# Approximate values from a learned model for real and hypothetical materials (not first-principles results)

Within ML-r2SCAN, K2HfZrAg2S4O2 [P21/m] (at 300 K) is found to have a wave-like tunneling share of κL in percent of 25.1.
Within ML-r2SCAN, CaMnF4 [I-4m2] is found to have a conduction-band density-of-states effective mass of 0.53 m_0.
Within ML-HSE06, FeTi16Sn3O40 [P1] is found to have an estimated band gap with SOC of 2.30 eV.
Within ML-r2SCAN, BaCu3O6 [Cmmm] (at T = 300 K) is found to have a frequency below which phonons contribute 90% of κL of 191 cm⁻¹.
Sr2Cu3P3 [Immm] was studied in ML-r2SCAN, where its elastic constant C12 equals 42 GPa.
Li5SbO5 [C2/m] was studied in ML-r2SCAN + SOC, where its conduction band spin splitting parameter αc equals 0.0000 eV Å.
CrIn3 [Pm-3m] was studied in ML-r2SCAN, where its modulus of the electron spin polarization P(EF) equals 3.3 %.
Dy3NiAlS7 [P6_3] was studied in ML-r2SCAN shifted to the HSE06 gap, where its n (E ∥ c, λ = 589 nm) equals 2.64.
Ba4Sr4Mg4Co3Pd [R3m] was studied in ML-r2SCAN+rVV10, where its formation energy per atom including spin-orbit coupling equals 0.02 eV atom⁻¹.
Within ML-r2SCAN+rVV10, TaOF3 [Cmcm] (at 300 K) is found to have a 4ph percentage of the scattering rate of heat-carrying modes of 18.3.
ordered RbI0.2Br0.8 [Immm] was studied in ML-r2SCAN+rVV10 shifted to the HSE06 gap, where its n (E ∥ c, λ = 589 nm) equals 1.65.
Within ML-r2SCAN, TiNb2 [Fmmm] is found to have an ε2^inter(1.25 eV) of 29.9.